Surrogate-model predictions

Within ML-HSE06, a nearest-neighbor pair of the Hf vacancy and substitutional Y on the Hf sublattice in monoclinic HfO2 (remark: shallow levels aren't counted) is found to have a ε(-3/-5) above the valence band maximum of 2.42 eV.
Silicon-site vanadium next to silicon-site tellurium in 4H-silicon carbide was studied in ML-HSE06, where its binding energy (isolated defects minus complex) for Te_Si⁺² + vanadium_Si⁺¹ ⇌ (Te_Si–vanadium_Si)⁺³ equals -0.68 eV.